* Ca8Ga4C3N [P-3m1]: ML-r²SCAN estimated electronic band gap 0.00 eV
* tetragonal Ni6LaGa5 [P-42m]: ML-r²SCAN estimated electronic band gap 0.00 eV